Approximate values: calculated results with some random noise added.

The approximate HSE06 E_mig for 3D diffusion for vacancy-assisted diffusion of substitutional Sr on Ti sites in titanium oxide TiO2 (P4_2/mnm, no. 136, rutile, q=-6) (remark: The guest and the vacancy have formal charges of one sign, so they may repel, and be kept together only by the definition) is 1.9 eV.
Going by approximate HSE06, the energy to move the dopant from the germanium interior to the Si0.5Ge0.5 interior for Tl substituting for Ge or Si at the interface between Si0.5Ge0.5 and the Ge(001) substrate (1.55×10¹⁴ per cm²) (remark: the alloy is an ordered stand-in) should be about 0.21 eV.
Evaluating the segregation energy normalised per defect for the P-doped Ir Σ27(115) grain boundary (interstitial site 1) with approximate r2SCAN (VASP, on a learned potential's structure, coarse mesh) gives -3.0 eV.
According to approximate r²SCAN, the activation barrier for 3D migration (upper bound) for vacancy-assisted diffusion of substitutional S on O sites in lanthanum oxide La2O3 (P-3m1, no. 164, hexagonal, q=0) (remark: At the highest saddle the closed shell isn't the lowest electronic state; In r2SCAN a state with 2 unpaired electrons is lower at the lowest form or the saddle, and no path was calculated in it) equals about 3.05 eV.
The charge-state transition level (1+/2+) referenced to the VBM for an Al–C defect pair (Al_Zr–C_O) in baddeleyite (ZrO2), according to approximate PBE0, is about 4.03 eV.
Estimated E(impurity at interface) − E(impurity in bulk Si) for Se_Si at the GaP/Si(001) heterointerface (0.84×10¹⁴ per cm²) (approximate r²SCAN): about -0.22 eV.
In approximate r²SCAN, the ΔE for solute transfer (bulk InP → bulk In0.5Al0.5As) associated with C substituting for As or P at the In0.5Al0.5As/InP(001) interface (1.43×10¹⁴ per cm²) is -0.6 eV.
Approximate r2SCAN+rVV10 with HSE06 band edges | an AgCl (100) (Fm-3m)/Sb2S3 (100) (Pnma) heterostructure | conduction band offset (AgCl relative to Sb2S3) | 0.2 eV
[approximate HSE06] The binding energy for S_As^{1+} + V_As^{1+} → (S_As-V_As)^{2+} (isolated defects minus complex) for S on As's site next to a vacancy of As in CuAu-I ordered InGaAs2 (P-4m2, an ordered alloy) is about 0.01 eV.
The entry for P in place of Ge or Si at the interface of Si0.5Ge0.5 on Ge(001) (1.55×10¹⁴ per cm²) (remark: the alloy is an ordered stand-in) records the approximate r²SCAN total energy with the impurity replacing Ge in the interior of Ge minus that with it at the main interface site as 0.20 eV.
With exchange and correlation described by approximate r2SCAN+rVV10 with HSE06 band edges, the valence band offset (SrNb2O6 relative to Cu2SiSe3) for a SrNb2O6 (010) (P2_1/c)/Cu2SiSe3 (010) (Cc) heterostructure is -3.18 eV.
Approximate HSE06 conduction band offset (Al0.25Ga0.75N relative to GaN) for the Al0.25Ga0.75N/GaN(0001) interface: about 0.37 eV.
Within the approximate r²SCAN approximation, the substitutional dopant energy in the sixth silicon atomic layer from the interface, referenced to the primary interface site for Te in place of Ge or Si at the interface of Ge on Si(001) (1.69×10¹⁴ per cm²) takes the value about -0.05 eV.
At the approximate HSE06 level, the binding energy for neutral pair from neutral constituents (isolated defects minus complex) for a vacancy–vacancy defect pair (V_Ga–V_N) in wurtzite GaN is 4.1 eV.
Property: metastable charge-state transition level (2+/3+) under the CBM; system: an Al–N defect pair (Al_Sn–N_O) in rutile SnO2 (remark: Al_Sn–N_O(+3) has rearranged away from the named sites); approximate HSE06 value: about 0.12 eV.
In the approximate r2SCAN+rVV10 with HSE06 band edges description of 1L-Sb2Te2Se/1L-HfS2, the conduction band offset (Sb2Te2Se relative to HfS2) is 0.37 eV.
Approximate r²SCAN predicts the segregation energy at the most favorable site for manganese in titanium at 400 K to be -0.27 eV.
